According to ML-DFT (r2SCAN), the (001) surface of BiAuTe (C2/m) has a surface energy of 0.2 J/m².

According to ML-DFT (r2SCAN), BaNiSi2(201) surface (Cmcm) has an adsorption energy of H2O by r2SCAN of -0.7 eV.

According to ML-hybrid DFT (HSE06), (C2H6OS)(CH2Cl2) (P-1) has a predicted band gap of 5.1 eV.

At the ML-DFT (r2SCAN) level, RhRu5Bi2 (P1) shows a formation energy of 0.1 eV per atom.

At the ML-DFT (r2SCAN) level, Ca5Zn2Sn5 (Immm) shows a plasma frequency of 2.7 eV.

According to ML-DFT (r2SCAN), CuMnGe3 (P3m1) has a formation energy of 0.1 eV per atom.

At the ML-r2SCAN+rVV10 level, CLi3CsN2O (P2_12_12_1) shows a mean electron effective mass of 0.9 electron masses.

According to an ML model of a dielectric-dependent hybrid with spin–orbit coupling, the KSb0.5Nb0.5O3–NaNbO3 heterointerface, coherently strained to (001)-oriented Ba0.5Pb0.5Zr0.5Ge0.5O3 (remark: this method failed a lab check) has a hole barrier from the first layer into the second of -0.4 eV.

According to ML-DFT (r2SCAN), SrCu2Ga3 (P6/mmm) has a plasma frequency of 6.2 eV.

At the ML-DFT (r2SCAN) level, a neutral O monovacancy in La6HfO12 (R-3) (μ_O at the O-rich limit) shows a formation energy of -0.4 eV.

According to ML-hybrid DFT (HSE06), Rb4BaHf2CuO8 (C2/m) has a predicted band gap of 3.5 eV.

At the ML-hybrid DFT (HSE06) level, ScAl(YO3)2 (P2_1/c) shows an electronic permittivity of 3.9.

At the ML-r2SCAN with HSE06 band edges level, interstitial H in LiNbO3-type manganese metastannate (remark: further charges may be stable) shows a transition level above valence band (+1/0) of 2.3 eV.

At the ML-r2SCAN+rVV10 level, amorphous Ga19Te76Si5 (remark: a learned potential made the glass) shows a Young's modulus of 22 GPa.

According to ML-DFT (r2SCAN), a C49-TiSi2 contact on α-Ga2O3(11-20) has an interface energy of -2.6 J/m².

According to ML-DFT (r2SCAN), Ba2ZnO2Cl2 (Cmce) has a static dielectric constant of 14.

According to ML-r2SCAN+U and HSE06, aeschynite-type YCrWO6 has an electronic permittivity of 4.8.

At the ML-r2SCAN with HSE06 band edges level, Li at the Mg position in double perovskite lanthanum magnesium titanate (in the growth limit that most favours this defect) (remark: further charges may be stable) shows a formation energy with Fermi level in mid gap of -0.3 eV.

At the ML model of a dielectric-dependent hybrid with spin–orbit coupling level, the LaScO3–LaSc0.75Ga0.25O3 heterointerface, coherently strained to (001)-oriented NdGaO3 (remark: this method failed a lab check) shows an electron barrier from the first layer into the second of 0.2 eV.

At the ML-HSE06 with spin–orbit coupling level, the Ga0.625In0.375Sb–Al0.8125In0.1875Sb heterointerface, coherently strained to (001)-oriented GaSb (remark: this method failed a lab check) shows an electron barrier from the first layer into the second of 0.6 eV.

According to ML-DFT (r2SCAN), an YZn12 contact on ZnTe(001) has an interface energy of 0.7 J/m².

At the ML-DFT (r2SCAN) level, CsSiSn3(101) surface (Cmcm) shows a work function of 3.4 eV.

At the ML-r2SCAN+rVV10 with HSE06 band edges level, ML Sb2Te3 contacted by WSi2(110) (remark: this method failed a lab check) shows an electron barrier of -0.2 eV.

According to ML-DFT (r2SCAN), the (110) surface of Al2GeTe (I-42d) has an ionization potential of 5.1 eV.